# Values estimated by a neural network for known or invented materials

compound & symmetry & case & theory & result \\
\hline
Cu2 Ge1 O6 W1 & R3 & - & ML-HSE & formation energy -1.38 eV/atom \\
thulium gallium antimonide (Tm3GaSb5) & P63/mcm & - & ML-r2SCAN+rVV10 & plasma frequency 4.04 eV \\
barium silver bismuth fluoride (BaAg2BiF8) & P-1 & (12-2) facet & ML-r²SCAN & surface energy 0.32 J/m2 \\
amorphous silicon-antimony-selenium (15 at.% Si, 17 at.% Sb and 68 at.% Se) & - & - & an ML model of a learned potential & density 4.17 g/cm³ \\